Estimates for ideal, clean interfaces

[ML-r2SCAN+rVV10] Pd(111) on monoclinic tungsten trioxide-structured WO3(−101) (remark: this method failed a lab check: a work of adhesion's change between two substrates): work of separation = 0.58 J/m²
[ML-r2SCAN+rVV10] tetragonal SrWO4(112) covered by tetragonal Hf3Te2(001) (remark: this method failed a lab check: work of separation): work of separation = 0.44 J/m²
[ML-r2SCAN+rVV10] P4mm BaTiO3(100) on Pca21 PtGeSe(100): work of separation = 1.01 J/m²
[ML-r2SCAN+rVV10] tetragonal SnF4(001) covered by hexagonal AuSn(10-11) (remark: this method failed a lab check: work of separation): work of separation = 0.41 J/m²
[ML-r2SCAN+rVV10] rhombohedral Ba2NF(10-14) covered by hexagonal MoN(10-10) (remark: this method failed a lab check: work of separation): work of separation = 1.98 J/m²
[ML-r2SCAN+rVV10] hexagonal NbSe2(0001) covered by cubic V3Sn(100): work of separation = 2.03 J/m²
[ML-r2SCAN+rVV10] cubic NdSe(100) covered by TiSi2(001) [Cmcm]: work of separation = 1.52 J/m²
[ML-r2SCAN+rVV10] Pnma PtSi(011) on Fm-3m Be2C(111) (remark: this method failed a lab check: work of separation): work of separation = 1.35 J/m²
[ML-r2SCAN+rVV10] chalcopyrite AgInTe2(110) covered by tetragonal ZrSiSe(001) (remark: this method failed a lab check: work of separation): work of separation = 0.21 J/m²
[ML-r2SCAN+rVV10] P42/mnm IrO2(101) on Im-3m Mo(100): work of separation = 4.59 J/m²
[ML-r2SCAN+rVV10] Fddd TiSi2(111) on R-3m SrNiF6(11-20) (remark: this method failed a lab check: work of separation): work of separation = 2.32 J/m²
[ML-r2SCAN+rVV10] orthorhombic Sr2In2O5(100) covered by monoclinic Li3TaO4(001): work of separation = 1.56 J/m²
[ML-r2SCAN+rVV10] tetragonal Zr3Si(100) covered by D022 NbGa3(001): work of separation = 3.35 J/m²
[ML-r2SCAN+rVV10] SnSe(010) [Cmcm] covered by hexagonal PtSb(10-10) (remark: this method failed a lab check: work of separation): work of separation = 0.48 J/m²
[ML-r2SCAN+rVV10] P6/mmm SrAg5(0001) on P3121 GaPO4(0001) (remark: this method failed a lab check: work of separation): work of separation = 2.28 J/m²
[ML-r2SCAN+rVV10] tetragonal AgGaS2(110) covered by cubic TiC(100) (remark: this method failed a lab check: work of separation): work of separation = 0.68 J/m²
[ML-r2SCAN+rVV10] Pm-3m HoRh(100) on Pm-3m MgPd(110): work of separation = 2.96 J/m²
[ML-r2SCAN+rVV10] C2/m As2Te3(100) on Pnma GeSe(100): work of separation = 0.23 J/m²
[ML-r2SCAN+rVV10] bcc Ta(100) covered by WC-type MoP(0001): work of separation = 5.08 J/m²
[ML-r2SCAN+rVV10] rhombohedral InF3(10-14) covered by cubic HfW2(110) (remark: this method failed a lab check: work of separation): work of separation = 3.15 J/m²
[ML-r2SCAN+rVV10] cubic Mo3Si(110) covered by orthorhombic YGe(010): work of separation = 3.31 J/m²
[ML-r2SCAN+rVV10] cubic ScSe(100) covered by cubic MgAu(111): work of separation = 1.23 J/m²
[ML-r2SCAN+rVV10] cubic ZnS(110) covered by tetragonal Hf3Ge(100) (remark: this method failed a lab check: work of separation): work of separation = 2.31 J/m²
[ML-r2SCAN+rVV10] cubic AlAs(100) covered by orthorhombic Co2Si(100) (remark: this method failed a lab check: work of separation): work of separation = 3.21 J/m²